| Crystal | Method | Remark | Schottky barrier height for electrons [eV] |
|---|---|---|---|
| TiCu<sub>2</sub>Al/Ge (110) contact | ML-r2SCAN with HSE06 band edges | this method failed a lab check | 0.39 |
| Nb<sub>3</sub>Au<sub>2</sub>/ZnSe (001) contact | ML-r2SCAN with HSE06 band edges | this method failed a lab check | 1.14 |
| ScAs on β-Ga2O3(100) | ML-r2SCAN with HSE06 band edges | this method failed a lab check | 0.25 |
| VSn<sub>2</sub>/F-terminated diamond (110) contact | ML-r2SCAN with HSE06 band edges | this method failed a lab check | 0.79 |